Task: estimate the ML-DD-RSH-CAM result for F on O's site in In(NO3)3 (Cc) (remark: further charges may be stable).
Answer: charge-state transition level (-1/0) referenced to the VBM 5.08 eV

Task: estimate the ML-r2SCAN+rVV10 result for monolayer phosphorene on PdTe2.
Answer: W$_{ad}$ (unrelaxed) 0.33 J/m²

Task: estimate the ML-r2SCAN+rVV10 result for P-4m2 AlGaAs2(112) [zincblende (110)] on P-3m1 La2O3(0001) (remark: this method failed a lab check).
Answer: work of interfacial separation 1.39 J/m²

Task: estimate the ML-r2SCAN, quasi-harmonic to first order result for W2Fe6C (P4/nmm).
Answer: mean linear thermal expansion coefficient at 300 K from r2SCAN 7.5 ppm/°C

Task: estimate the ML-r2SCAN+rVV10 result for Fm-3m NaF(100) on P21/c Pt5Se4(001) (remark: this method failed a lab check).
Answer: work of interfacial separation 0.28 J/m²

Q: What does ML-r2SCAN give for V3Pd2Ru3Au4 (C2/m)?
A: The plasma frequency is 3.01 eV.

Q: What does ML-r2SCAN give for SrHfZn$_4$ (P6/mmm, hexagonal)?
A: The rigidity modulus is 43.2 GPa.

Q: What does ML-HSE06+SOC give for the Zn$_{0.3125}$Cd$_{0.6875}$S$_{0.4375}$Te$_{0.5625}$/MgS$_{1-x}$Se$_x$ (x = 0.0625) heterojunction on a (001) ZnTe substrate (remark: this method failed a lab check)?
A: The E$_v$(Zn$_{0.3125}$Cd$_{0.6875}$S$_{0.4375}$Te$_{0.5625}$) - E$_v$(MgS$_{0.9375}$Se$_{0.0625}$) is 1.56 eV.

Q: What does ML-r2SCAN give for Y$_3$Ta$_8$Co$_8$Nb$_3$Sn$_5$ (R3m, rhombohedral)?
A: The rigidity modulus is 85 GPa.

Q: What does ML-r2SCAN, quasi-harmonic to first order give for Sr$_2$Ni$_3$O$_8$ (C2/m, monoclinic)?
A: The mean linear thermal expansion coefficient at 300 K from r2SCAN is 6.2 ppm/°C.

Q: What does ML-r2SCAN give for Co$_2$Si$_4$As$_9$Ir$_6$N$_3$ (Cmc2$_1$, orthorhombic)?
A: The E$_f$ is -0.44 eV atom⁻¹.

Task: estimate the ML-HSE06 result for Cu$_3$MgMo$_2$O$_9$ (P6$_3$/mmc, hexagonal).
Answer: estimated band gap E$_g$ 0.00 eV

Task: estimate the ML-r2SCAN with HSE06's shift result for amorphous magnesium lanthanum oxide (La/(Mg+La) = 0.32) (remark: a learned potential made the glass; this method failed a lab check).
Answer: estimated Tauc gap 4.95 eV

Task: estimate the ML-GW (G₀W₀@HSE06) result for Ni$_5$PdSe$_{12}$ (C2/m, monoclinic).
Answer: estimated band gap E$_g$ 0.14 eV

Q: What does ML-r2SCAN give for Sc$_4$GeSe$_3$ (R3m, rhombohedral)?
A: The plasma frequency is 3.16 eV.

Task: estimate the ML-r2SCAN result for amorphous hafnium tellurium lanthanum oxide (Te/(Hf+Te+La) = 0.17, La/(Hf+Te+La) = 0.08) (remark: a learned potential made the glass).
Answer: static relative permittivity ε$_r$ 18.8

Q: What does ML-r2SCAN give for a neutral oxygen vacancy in ZnGd$_4$O$_7$ (P-1, triclinic) (O-rich limit)?
A: The defect formation enthalpy ΔH$_f$ is 4.81 eV.

Q: What does an ML model of the study of adsorption in HSE06+D4 (starting from r2SCAN's structures) give for the (110) surface plane of MgZn$_3$As$_3$ (Imm2, orthorhombic)?
A: The E$_{ads}$(H) from HSE06+D4 is -0.49 eV.

Q: What does ML-r2SCAN give for the HfSiO$_4$–Pt$_3$Sr interface (remark: a learned potential made the glass; this method failed a lab check)?
A: The effective work function is 3.96 eV.

Task: estimate the ML-r2SCAN result for I in Rh at 550 K.
Answer: Gibbs energy of GB segregation -1.33 eV

Q: What does ML-HSE06+SOC give for In0.4375Al0.4375Ga0.125Sb/CdSe on GaSb(001) (remark: this method failed a lab check)?
A: The E$_v$(In$_{0.4375}$Al$_{0.4375}$Ga$_{0.125}$Sb) - E$_v$(CdSe) is 1.41 eV.

Q: What does ML-HSE06 give for Al on Be's site in BeBr2 (Ibam) (remark: further charges may be stable)?
A: The charge-state transition level (0/+1) referenced to the VBM is 3.94 eV.

Q: What does ML-r2SCAN with HSE06 band edges give for a Cu$_3$Se$_2$ contact to Si(001) (remark: this method failed a lab check)?
A: The electron barrier height is 0.46 eV.

Task: estimate the ML-HSE06 result for Rb2Ag2TiTe4 (C222).
Answer: estimated band gap E$_g$ 1.56 eV

Task: estimate the ML-r2SCAN+rVV10 result for a-Se-S-Hf (15 at.% S and 6 at.% Hf, balance Se) (remark: a learned potential made the glass).
Answer: Young's modulus 13.0 GPa

Q: What does ML-r2SCAN+rVV10 give for a neutral nitrogen vacancy in Sr$_3$ScC$_5$N$_9$ (Pm-3m, cubic) (N-rich limit)?
A: The defect formation enthalpy ΔH$_f$ is 2.83 eV.

Q: What does an ML model of a dielectric-dependent hybrid+SOC give for the YInO$_3$/BaTiO$_3$ heterojunction on a (001) SrTiO$_3$ substrate (remark: this method failed a lab check)?
A: The E$_c$(BaTiO$_3$) - E$_c$(YInO$_3$) is -1.64 eV.

Q: What does ML-r2SCAN+rVV10 give for the (20-1) surface plane of ordered Nb$_3$IBr$_{3.5}$Cl$_{3.5}$ (C2/c, monoclinic) (from the bulk band edges)?
A: The ionization potential (IP) is 5.28 eV.

Q: What does ML-r2SCAN give for the (11-20) surface plane of CaPdO$_3$ (P6$_3$cm, hexagonal)?
A: The E$_{surf}$ is 1.08 J/m².

Q: What does ML-HSE06+SOC give for CdS/Zn0.1875Mg0.8125S on ZnSe(001) (remark: this method failed a lab check)?
A: The E$_c$(Zn$_{0.1875}$Mg$_{0.8125}$S) - E$_c$(CdS) is 1.36 eV.

Q: What does ML-r2SCAN+rVV10 give for the CuAu(101)–OsO$_2$(101) interface (remark: this method failed a lab check)?
A: The work of separation (WoS) is 1.58 J/m².

Task: estimate the ML-r2SCAN+rVV10 result for 1L-InSe on a Rh(100) electrode.
Answer: W$_{ad}$ (unrelaxed) 1.89 J/m²